Surrogate-model predictions

ML-estimated HSE06 gives the Ge_C-O_C pair in 4H-SiC in P63mc an energy released by the reaction Ge_C(0) + O_C(0) → Ge_C–O_C(0) of 0.92 eV. ML-predicted HSE06 gives Mg in place of one Hf atom beside substitutional Li on the Hf sublattice in baddeleyite-type HfO2 (remark: shallow levels aren't counted) a ε(-1/-3) above the valence band maximum of 1.72 eV.